{"compound": "cubic InP(100)/trigonal Te(10-10) heterostructure", "method": "ML-r²SCAN+rVV10 with HSE06 band edges", "valence offset (film less substrate) [eV]": -0.8}